compound; theory; remark; barrier height ΦBn [eV]
TiN(110)/PtSe2 monolayer junction; ML-r2SCAN+rVV10 with HSE06 band edges; this method failed a lab check; 0.80
Cu(110)/ZrNCl monolayer junction; ML-r2SCAN+rVV10 with HSE06 band edges; this method failed a lab check; 0.05
Pt3Sn(111)/ZrSe3 monolayer junction; ML-r2SCAN+rVV10 with HSE06 band edges; this method failed a lab check; 0.29
NiAl(110)/α-In2Se3 monolayer (tetrahedral In down) junction; ML-r2SCAN+rVV10 with HSE06 band edges; this method failed a lab check; 0.56